compound & space group & functional & interband ε2 (1 eV) \\
\hline
Y₆Fe₂Sn₄Pt₃ & I4mm & ML-r²SCAN & 28.9 \\
LaY₃Ag₂ & Pmc2₁ & ML-r²SCAN & 32.6 \\